Estimated by a model fitted to DFT

* β-Ga2O3, diffusing Ta interstitials with charge +2: ML-HSE06 migration energy 1.29 eV
* LaAlO3 (R-3c), Mo in interstitial configuration carrying total charge +2, rhombohedral: ML-estimated r2SCAN energy barrier for diffusion (excluding formation) 1.6 eV
* BN, Li_B–V_B pair in charge state -5, zinc-blende: ML-predicted r2SCAN long-range migration barrier 3.01 eV
* Al2O3 (R-3c), Ag hopping via vacancies, corundum, on Al's site, paired with a vacancy of Al, charge -4: estimated r2SCAN energy barrier for diffusion (excluding formation) 2.37 eV
* ZnTe, 0 state of S on Te moving with a neighbouring V_Te, zinc-blende: ML-r2SCAN migration barrier 2 eV
* 4H-SiC, vacancy-assisted Hf on C sites (with V_C) in charge state -2: ML-estimated HSE06 hopping barrier for long-range diffusion 4.39 eV
* ZnO (P63mc), Ar migration by the interstitial mechanism, wurtzite, charge 0: ML-estimated HSE06 migration barrier 0.85 eV
* CaF2 (Fm-3m), Se migration by the vacancy mechanism, fluorite-type, on F's site, paired with a vacancy of F, charge 0: ML-estimated r2SCAN migration barrier 2.14 eV